- tetragonal MnLa2BaS5 (space group I4/mcm): ML-r2SCAN and r2SCAN+rVV10 low-frequency dielectric constant 20.0
- monoclinic SnPd2Ge (space group P21/c): ML-r2SCAN meta-GGA formation enthalpy -0.44 eV/atom
- InGaAs (In content 31.25%)/InAlP (In content 56.25%) heterojunction on GaAs(110): ML-HSE06 + spin-orbit coupling (remark: this method failed a lab check) E_c(In0.5625Al0.4375P) - E_c(In0.3125Ga0.6875As) 0.39 eV
- a-Ge–Si–Te (30 at.% Ge, 18 at.% Si and 52 at.% Te): ML-r2SCAN+D3 (remark: a learned potential made the glass) formation energy 0.07 eV/atom
- monolayer PbI2 on Cd(0001): ML-r2SCAN+rVV10 with HSE06 band edges (remark: this method failed a lab check) n-type barrier height -0.31 eV
- monoclinic ZrY2CaAs4 (space group P2/m): ML-r2SCAN meta-GGA bulk modulus K 80 GPa
- amorphous indium gallium zirconium oxide (Ga/(In+Ga+Zr) = 0.46, Zr/(In+Ga+Zr) = 0.07): ML-r2SCAN+rVV10 (remark: a learned potential made the glass) Young modulus 113 GPa
- monoclinic InAu6Hf (space group C2/m), single Hf ↔ In site swap, charge: 0: ML-r2SCAN meta-GGA ΔE for site exchange of a nearby atom pair 0.12 eV